Machine-learning estimates, not calculations

film of Y3Ge4 (001) on strontium fluoride (111) / ML-r2SCAN+rVV10 (remark: this method failed a lab check: work of separation) / interfacial work of separation 0.83 J/m^2